{"formula": "PtNi₄O₆", "sg": "Pmma", "case": "(001) slab", "xc": "ML-RPBE", "DFT (RPBE) adsorption energy for O* [eV]": 2.6}
{"formula": "MnK₂As₂", "sg": "Ibam", "case": "(010) slab", "xc": "ML-RPBE", "DFT (RPBE) adsorption energy for N* [eV]": 1.0}
{"formula": "AlRuFeCr", "sg": "F4̄3m", "case": "(311) slab", "xc": "an ML model of the study of adsorption in HSE06+D4 (starting from r2SCAN's structures)", "E_ads(H) from HSE06+D4 [eV]": -1.0}
{"formula": "NiSmO₃", "sg": "R3̄", "case": "(0001) slab", "xc": "an ML model of the study of adsorption in HSE06 (starting from r2SCAN's structures)", "hybrid-DFT (HSE06) adsorption energy for *O [eV]": 3.1}
{"formula": "PdZn₂Sc₂MgAc₂", "sg": "P2₁/m", "case": "(010) slab", "xc": "an ML model of the study of adsorption in HSE06+D4 (starting from r2SCAN's structures)", "E_ads(H) from HSE06+D4 [eV]": -1.0}
{"formula": "Cu₈SiIr₃O₁₆", "sg": "Cmmm", "case": "(010) slab", "xc": "ML-DFT (r2SCAN)", "Ead of F using r²SCAN [eV]": 0.2}
{"formula": "Ni₄B₂P", "sg": "Pnma", "case": "(100) slab", "xc": "ML-RPBE", "DFT (RPBE) adsorption energy for O* [eV]": -0.2}
{"formula": "RhZnO₂", "sg": "R3̄m", "case": "(011̄2) slab", "xc": "an ML model of the study of adsorption in HSE06 (starting from r2SCAN's structures)", "adsorption energy E_ads of OH calculated with the HSE06 hybrid functional [eV]": 0.5}
{"formula": "GaMg₃Sr", "sg": "P2₁/m", "case": "(102̄) slab", "xc": "ML-RPBE", "DFT (RPBE) adsorption energy for H* [eV]": -0.4}
{"formula": "La3ZrN4", "sg": "Cmmm", "case": "(111) surface", "xc": "ML-DFT (r2SCAN)", "Ead of H using r²SCAN [eV]": -0.6}
{"formula": "SnTi₄N₂", "sg": "Cmcm", "case": "(130) slab", "xc": "an ML model of the study of adsorption in HSE06 (starting from r2SCAN's structures)", "hybrid-DFT (HSE06) adsorption energy for *H [eV]": -1.2}
{"formula": "ordered Hf₁.₅Zr₀.₅Co", "sg": "Pmc2₁", "case": "(110) slab", "xc": "ML-BEEF-vdW, on RPBE's structures", "E_ads(Cl) from BEEF-vdW [eV]": -2.6}
{"formula": "Mo2Fe9Ni3P7", "sg": "C2/c", "case": "(100) surface", "xc": "ML-RPBE", "DFT (RPBE) adsorption energy for H* [eV]": -0.5}
{"formula": "BaGd2O4", "sg": "Pnma", "case": "(010) surface", "xc": "ML-DFT (r2SCAN)", "Ead of H using r²SCAN [eV]": 0.2}
{"formula": "Al2HgAs", "sg": "Pmc21", "case": "(130) surface", "xc": "ML-RPBE", "DFT (RPBE) adsorption energy for N* [eV]": -0.3}
{"formula": "ZnIrCoTa", "sg": "I4̄m2", "case": "(100) slab", "xc": "ML-DFT (r2SCAN)", "r2SCAN Ead(H₂O) [eV]": -0.9}
{"formula": "AlLi₂Ge₃", "sg": "Amm2", "case": "(100) slab", "xc": "ML-DFT (r2SCAN)", "Ead of S using r²SCAN [eV]": -1.5}
{"formula": "Cu₁₀Lu₂Pr₂Ge₇", "sg": "Cmmm", "case": "(010) slab", "xc": "ML-DFT (r2SCAN)", "Ead of O using r²SCAN [eV]": -1.3}
{"formula": "Sr₃As₄O₁₂Br₂", "sg": "P3̄", "case": "(0001) slab", "xc": "an ML model of the study of adsorption in HSE06+D4 (starting from r2SCAN+rVV10's structures)", "CO adsorption energy (HSE06+D4) [eV]": -0.2}
{"formula": "Al₂Ta", "sg": "Pnma", "case": "(001) slab", "xc": "ML-DFT (r2SCAN)", "r2SCAN Ead(NH₃) [eV]": -0.9}
{"formula": "IrNi₃", "sg": "Pm3̄m", "case": "(210) slab", "xc": "ML-DFT (r2SCAN)", "Ead of N using r²SCAN [eV]": -0.4}
{"formula": "Zn₅Co₆Ge", "sg": "Immm", "case": "(001) slab", "xc": "ML-DFT (r2SCAN)", "Ead of Cl using r²SCAN [eV]": -1.4}
{"formula": "In3SbTe2", "sg": "P-3m1", "case": "(01-11) surface", "xc": "ML-RPBE", "DFT (RPBE) adsorption energy for H* [eV]": 0.4}
{"formula": "La₃SrO₄Se₃", "sg": "Amm2", "case": "(115) slab", "xc": "ML-RPBE", "DFT (RPBE) adsorption energy for O* [eV]": 1.3}
{"formula": "Fe₂TmSi₂", "sg": "I4/mmm", "case": "(103) slab", "xc": "ML-RPBE", "DFT (RPBE) adsorption energy for H* [eV]": -0.1}
{"formula": "Al₂Ga₄Ca", "sg": "C2/m", "case": "(101̄) slab", "xc": "ML-RPBE", "DFT (RPBE) adsorption energy for C* [eV]": 3.1}
{"formula": "double perovskite MoCoBa₂O₆", "case": "(111) slab", "xc": "ML-DFT (r2SCAN)", "r2SCAN Ead(OH) [eV]": -0.2}
{"formula": "MgPdBi2", "sg": "Amm2", "case": "(013) surface", "xc": "ML-RPBE", "DFT (RPBE) adsorption energy for H* [eV]": 0.2}
{"formula": "Ni₂HgTe₂", "sg": "P3̄m1", "case": "(0001) slab", "xc": "ML-DFT (r2SCAN)", "Ead of H using r²SCAN [eV]": 0.5}
{"formula": "Ni₁₄PTe₁₃", "sg": "R3", "case": "(0001) slab", "xc": "ML-RPBE", "DFT (RPBE) adsorption energy for H* [eV]": -0.1}
{"formula": "TaGe2", "sg": "P6222", "case": "(11-20) surface", "xc": "an ML model of the study of adsorption in HSE06 (starting from r2SCAN's structures)", "hybrid-DFT (HSE06) adsorption energy for *H [eV]": -0.3}
{"formula": "GaZn₂AgS₄", "sg": "I4̄2m", "case": "(110) slab", "xc": "ML-RPBE", "DFT (RPBE) adsorption energy for O* [eV]": 2.1}